* V₃Rh/Si(001) Schottky junction, with La segregated at the interface: ML-r²SCAN interface energy 0.24 J/m²
* HfMo₂/AlGaSb₂(110) Schottky junction: ML-r²SCAN interface energy 0.62 J/m²
* S-doped Ni at 400 K: ML-r²SCAN free energy of segregation to grain boundaries -1.29 eV
* rhombohedral CF₂La₂ [R-3m, No. 166]: ML-r2SCAN+rVV10 predicted band gap 1.19 eV
* rhombohedral Cd₇Pb₂₅S₂₄Se₈ [R3m, No. 160]: ML-r2SCAN+rVV10 (remark: without LO-TO splitting) highest zone-center phonon frequency 257 cm⁻¹
* hexagonal IrSb₃Zr₅ [P6₃/mcm, No. 193]: ML-r²SCAN mean linear thermal expansion at 300 K 10.0 ppm/K
* ScNiPt4 [Cmcm], (011) surface: ML-r²SCAN work function 4.80 eV
* (0001) rhombohedral DyS₂Tl surface [R-3m, No. 166]: ML-r2SCAN+rVV10 (remark: 4f levels left out) ionization potential 4.52 eV
* Zn2SbN3 [Imm2], (100) surface: ML-RPBE adsorption energy of H by RPBE -0.99 eV
* crystalline Ti3Ir on amorphous Al2O3: ML-r²SCAN (remark: a learned potential made the glass) unrelaxed work of separation 4.01 J/m²
* (0001) trigonal MoPt₃S₈Ta₃Te₆ surface [P312, No. 149]: an ML model of the study of adsorption in HSE06 (starting from r2SCAN's structures) adsorption energy of H by HSE06 -0.05 eV
* AgGaS2 [I-42d], interstitial Ga, in the growth that favours it most: ML-r2SCAN+rVV10 with HSE06 band edges (remark: further charges may be stable) formation energy with Fermi level in mid gap 2.50 eV
* triclinic Bi₂Mg₆O₉ [P-1, No. 2], Pb_Bi center: ML-r2SCAN with HSE06 band edges (remark: further charges may be stable) transition level above valence band (0/-1) 1.07 eV
* CoAl(110) on AlN(10−10) (wurtzite structure): ML-r2SCAN+rVV10 with HSE06 band edges electron barrier 3.07 eV
* BaBi2Te4 [Cmcm], neutral Bi vacancy, Bi-rich: ML-r2SCAN+rVV10 formation energy 2.20 eV
* triclinic Cl₃HMg [P1, No. 1]: ML-r2SCAN+U+rVV10 predicted band gap 5.92 eV
* CaAu₅/3C-SiC(001) Schottky junction: ML-r²SCAN interface energy 1.02 J/m²
* NiSi₂(110)/Cr₂O₃(01-12) junction: ML-r2SCAN+rVV10 (remark: this method failed a lab check) work of separation 1.45 J/m²
* orthorhombic Te₃Tl₂Zr [Fdd2, No. 43]: ML-r2SCAN and r2SCAN+rVV10 electronic permittivity 12.3
* rhombohedral AsInMn₃Ta₂ [R3m, No. 160]: ML-HSE predicted band gap 0.00 eV
* glassy Te₀.₄₂Ge₀.₃₂Sb₀.₂₆: ML-r2SCAN+rVV10 (remark: a learned potential made the glass) formation energy 0.08 eV/atom
* trigonal Si₃N₄(10-10)/CaPtO₃(011): ML-r2SCAN+rVV10 with HSE06 band edges valence offset (film less substrate) 0.39 eV
* triclinic H₂KN₃O₉ [P1, No. 1]: ML-r2SCAN+rVV10 mean electron effective mass 14.8 electron masses
* trigonal GeNdO₆Ta [P312, No. 149], Cl_O center, under the most favorable growth conditions for the defect: ML-r2SCAN with HSE06 band edges (remark: further charges may be stable) formation energy with Fermi level in mid gap 1.20 eV
* cubic Co₂PdTe₄ [Fd-3m, No. 227]: ML-PBEsol+SOC resistivity at 300 K 50 μΩ cm
* Y11PdW12O48 [Pm]: ML-r2SCAN+rVV10 bulk modulus 165 GPa
* (0001) trigonal As₄CaMg₅ surface [P-3m1, No. 164], from the bulk band edges: ML-HSE ionization potential 3.89 eV
* monoclinic GeO₇W₂ [P2₁/c, No. 14]: ML-r²SCAN mean linear thermal expansion at 300 K 5.5 ppm/K
* TiAl₃(112)/BaAu₂P₄(001) junction: ML-r2SCAN+rVV10 (remark: this method failed a lab check) work of separation 2.15 J/m²
* Mo [Im-3m], dilute Ru solute: ML-r²SCAN heat of solution from its element 0.60 eV
* (001) monoclinic Ag₂LaO₆Te surface [P2₁/c, No. 14]: ML-RPBE adsorption energy of O by RPBE 2.95 eV
* monoclinic BCo₆Mg₂ [P2₁/m, No. 11]: ML-r²SCAN resistivity at 300 K 30.2 μΩ cm